{"compound": "pucherite (BVO)", "system": "N at the O position", "method": "ML-HSE", "remark": "further charges may be stable", "ε(+1/0) − Ev [eV]": 1.12}
{"compound": "MgCdZn2Te4", "space_group": "I-42m", "system": "Hf on Mg's site", "method": "ML-HSE", "remark": "further charges may be stable", "ε(+1/0) − Ev [eV]": 1.74}
{"compound": "indium nitride", "space_group": "P63mc", "system": "In vacancy defect", "method": "ML-r2SCAN with HSE06 band edges", "remark": "further charges may be stable", "ε(+1/0) − Ev [eV]": 0.71}
{"compound": "Cu2CdSnSe3S", "space_group": "Cm", "system": "F at the Se position", "method": "ML-r2SCAN with HSE06 band edges", "remark": "further charges may be stable", "ε(+1/0) − Ev [eV]": 0.73}
{"compound": "Mg3SnSe4", "space_group": "P63mc", "system": "Se on Mg's site", "method": "ML-HSE", "remark": "further charges may be stable", "ε(+1/0) − Ev [eV]": 0.15}
{"compound": "ScPSe3S", "space_group": "P-1", "system": "Zr at the Sc position", "method": "ML-r2SCAN+rVV10 with HSE06 band edges", "remark": "further charges may be stable", "ε(+1/0) − Ev [eV]": 1.52}
{"compound": "CuScS2", "space_group": "P3m1", "system": "Cl at the S position", "method": "ML-r2SCAN with HSE06 band edges", "remark": "further charges may be stable", "ε(+1/0) − Ev [eV]": 1.87}
{"compound": "La2CuGaSe5", "space_group": "Cmc21", "system": "Si at the Ga position", "method": "ML-r2SCAN+rVV10 with HSE06 band edges", "remark": "further charges may be stable", "ε(+1/0) − Ev [eV]": 1.25}
{"compound": "Cu2CdSnSe2S2", "space_group": "C2", "system": "In at the Cd position", "method": "ML-DD-RSH-CAM", "remark": "further charges may be stable", "ε(+1/0) − Ev [eV]": 1.22}
{"compound": "Na3Li9P4Se16", "space_group": "Pmn21", "system": "native Se interstitial", "method": "ML-r2SCAN+rVV10 with HSE06 band edges", "remark": "further charges may be stable", "ε(+1/0) − Ev [eV]": 0.56}
{"compound": "MgGa3SnP5", "space_group": "P1", "system": "native Ga interstitial", "method": "ML-DD-RSH-CAM", "remark": "further charges may be stable", "ε(+1/0) − Ev [eV]": 2.16}
{"compound": "vanadium(V) oxide", "space_group": "Cc", "system": "Mo at the vanadium position", "method": "ML-HSE", "remark": "further charges may be stable", "ε(+1/0) − Ev [eV]": 2.57}
{"compound": "BaMgHf2O7", "space_group": "Ama2", "system": "Hf vacancy", "method": "ML-HSE", "remark": "further charges may be stable", "ε(+1/0) − Ev [eV]": 0.96}
{"compound": "BaSc2Te4", "space_group": "Pnma", "system": "Zr at the Sc position", "method": "ML-DD-RSH-CAM", "remark": "further charges may be stable", "ε(+1/0) − Ev [eV]": 0.90}
{"compound": "Zn2SiO4", "space_group": "I-42d", "system": "Al on Zn's site", "method": "ML-HSE", "remark": "further charges may be stable", "ε(+1/0) − Ev [eV]": 4.78}
{"compound": "Zn2Ge2AsP3", "space_group": "C2", "system": "As vacancy", "method": "ML-r2SCAN with HSE06 band edges", "remark": "further charges may be stable", "ε(+1/0) − Ev [eV]": 0.38}
{"compound": "Sn3GeO8", "space_group": "Immm", "system": "Sb on Sn's site", "method": "ML-DD-RSH-CAM", "remark": "further charges may be stable", "ε(+1/0) − Ev [eV]": 4.12}
{"compound": "SrMnNi2As2S7", "space_group": "Cm", "system": "native Sr interstitial", "method": "ML-HSE", "remark": "further charges may be stable", "ε(+1/0) − Ev [eV]": 1.52}
{"compound": "disodium cyanamide", "space_group": "R-3c", "system": "O at the N position", "method": "ML-HSE", "remark": "further charges may be stable", "ε(+1/0) − Ev [eV]": 2.91}
{"compound": "Zr2Pt2AlSb", "space_group": "I-42d", "system": "Al vacancy defect", "method": "ML-HSE", "remark": "further charges may be stable", "ε(+1/0) − Ev [eV]": 0.46}
{"compound": "hafnium tungstate", "space_group": "P213", "system": "Zr at the Hf position", "method": "ML-r2SCAN with HSE06 band edges", "remark": "further charges may be stable", "ε(+1/0) − Ev [eV]": 1.03}
{"compound": "In2AsP", "space_group": "I-42d", "system": "interstitial H", "method": "ML-DD-RSH-CAM", "remark": "further charges may be stable", "ε(+1/0) − Ev [eV]": 0.97}
{"compound": "Bi2Pt4O11", "space_group": "C2/c", "system": "C on O's site", "method": "ML-r2SCAN with HSE06 band edges", "remark": "further charges may be stable", "ε(+1/0) − Ev [eV]": 0.61}
{"compound": "calcium magnesium metasilicate", "space_group": "C2/c", "system": "Mn at the Mg position", "method": "ML-r2SCAN with HSE06 band edges", "remark": "further charges may be stable", "ε(+1/0) − Ev [eV]": 2.76}